Estimates for ideal, clean interfaces

With ML-r²SCAN+rVV10, we obtain for Rh(100) [Fm-3m]/SrTa2O6(100) [Pnma] (remark: this method failed a lab check: work of separation) a W_sep of 1.21 J m⁻².

Calculations on Ir3Si4(100) [Pnma]/FeNi(100) [P4/mmm] with ML-r²SCAN+rVV10 yield a W_sep of 4.2 J m⁻².

Calculations on I4/mmm TaNi2(001) on Cmcm Ca3VN3(001) with ML-r²SCAN+rVV10 (remark: this method failed a lab check: work of separation) yield a W_sep of 2.69 J m⁻².

Calculations on Na(110) [Im-3m]/TiTe2(0001) [P-3m1] with ML-r²SCAN+rVV10 yield a W_sep of 1.06 J m⁻².

With ML-r²SCAN+rVV10, we obtain for Pm-3m YZn(110) on I-42d CuBSe2(101) (remark: this method failed a lab check: work of separation) a W_sep of 2.07 J m⁻².

Calculations on SmRh(110) [Pm-3m]/La2O3(0001) [P-3m1] with ML-r²SCAN+rVV10 (remark: this method failed a lab check: work of separation) yield a W_sep of 1.5 J m⁻².

Calculations on Na(110) [Im-3m]/Mo2B(001) [I4/mcm] with ML-r²SCAN+rVV10 yield a W_sep of 1.54 J m⁻².

With ML-r²SCAN+rVV10, we obtain for a film of Mg(0001) on AlF3(10−10) (remark: this method failed a lab check: a work of adhesion's change between two substrates) a W_sep of 0.67 J m⁻².

Calculations on P-6m2 NbN(10-11) on Fm-3m GeTe(111) with ML-r²SCAN+rVV10 (remark: this method failed a lab check: work of separation) yield a W_sep of 2.39 J m⁻².

Calculations on LaOS(201) [Cmce]/InPS4(100) [I-4] with ML-r²SCAN+rVV10 yield a W_sep of 0.38 J m⁻².

Calculations on NbN(10-10) [P-6m2]/SrNb4O6(001) [P4/mmm] with ML-r²SCAN+rVV10 yield a W_sep of 2.07 J m⁻².

With ML-r²SCAN+rVV10, we obtain for Ni2B(110) [I4/mcm]/Hf2Si(211) [I4/mcm] a W_sep of 4.58 J m⁻².

Calculations on SrNbO3(010) [Pnma]/Cu3TaTe4(100) [P-43m] with ML-r²SCAN+rVV10 (remark: this method failed a lab check: work of separation) yield a W_sep of 1.32 J m⁻².

With ML-r²SCAN+rVV10, we obtain for TiSi2(021) [Cmcm]/TaAs(101) [I41md] a W_sep of 2.75 J m⁻².

Calculations on NbP(001) [I41md]/HfZrO4(101) [P-1] [baddeleyite (-101)] with ML-r²SCAN+rVV10 (remark: this method failed a lab check: work of separation) yield a W_sep of 2.45 J m⁻².

With ML-r²SCAN+rVV10, we obtain for AuSn(0001) [P63/mmc]/LaNi2(100) [Fd-3m] a W_sep of 3.01 J m⁻².

With ML-r²SCAN+rVV10, we obtain for Fd-3m HfMo2(100) on P4/nmm Ta2Se(001) a W_sep of 1.88 J m⁻².

With ML-r²SCAN+rVV10, we obtain for Fm-3m Pt(110) on P6/mmm LaZn5(10-10) a W_sep of 4.76 J m⁻².

Calculations on a film of Be(0001) on Ti-terminated Ti5Si3(10−11) with ML-r²SCAN+rVV10 (remark: this method has passed no lab check, and failed one on pairs that react) yield a W_sep of 3.01 J m⁻².

With ML-r²SCAN+rVV10, we obtain for Cr2AlC(0001) [P63/mmc]/Cs2PbCl6(110) [Fm-3m] (remark: this method failed a lab check: work of separation) a W_sep of 1.92 J m⁻².

Calculations on Pd2Si(11-21) [P-62m]/PbBr2(001) [Pnma] with ML-r²SCAN+rVV10 (remark: this method failed a lab check: work of separation) yield a W_sep of 0.57 J m⁻².

With ML-r²SCAN+rVV10, we obtain for a film of CuZn(110) on BaO-terminated BaZrO3(001) (remark: this method failed a lab check: a work of adhesion's change between two substrates) a W_sep of 0.81 J m⁻².

Calculations on P63mc MoN(10-10) on Pm-3m ScPt(111) with ML-r²SCAN+rVV10 yield a W_sep of 2.89 J m⁻².

Calculations on TaN(10-10) [P-62m]/YPd3(111) [Pm-3m] with ML-r²SCAN+rVV10 yield a W_sep of 4.11 J m⁻².

With ML-r²SCAN+rVV10, we obtain for NiSb(10-11) [P63/mmc]/BeTe(100) [F-43m] (remark: this method failed a lab check: work of separation) a W_sep of 1.45 J m⁻².

With ML-r²SCAN+rVV10, we obtain for Ti2O(01-11) [P-3m1]/Nb6C5(021) [C2/m] a W_sep of 3.84 J m⁻².

With ML-r²SCAN+rVV10, we obtain for P42/mnm RuO2(100) on I-42d CuGaS2(110) (remark: this method failed a lab check: work of separation) a W_sep of 0.81 J m⁻².

Calculations on OsSb2(010) [Pnnm]/ScPO4(100) [I41/amd] with ML-r²SCAN+rVV10 yield a W_sep of 0.46 J m⁻².

With ML-r²SCAN+rVV10, we obtain for R-3m PtTe(0001) on Pm-3m ScAl3(111) a W_sep of 1.18 J m⁻².

With ML-r²SCAN+rVV10, we obtain for Pd2B(101) [Pnnm]/Nb3Ge(110) [Pm-3n] a W_sep of 4.02 J m⁻².

Calculations on WSi2(101) [I4/mmm]/IrSi(011) [Pnma] with ML-r²SCAN+rVV10 yield a W_sep of 3.05 J m⁻².

Calculations on CuInSe2(101) [I-42d]/MoSe2(0001) [P63/mmc] with ML-r²SCAN+rVV10 yield a W_sep of 0.22 J m⁻².